formula  space group  case  theory  remark  result
ZrHf3S8  R-3m  F dopant on a S site, under the most favorable growth conditions for the defect  ML-r2SCAN+rVV10 with HSE06 band edges  further charges may be stable  ΔHf (EF = E_VBM + Eg/2) 0.27 eV
Au3Sc2P4  P4/mmm  -  ML-r2SCAN+rVV10  -  plasma energy 3.85 eV
Ti2Pd4Pt3  P3  -  ML-r²SCAN  -  predicted energy band gap 0.00 eV
AlBiS3(10-11)  P6_3/mmc  -  ML-r²SCAN  -  surface energy per unit area 0.21 J/m²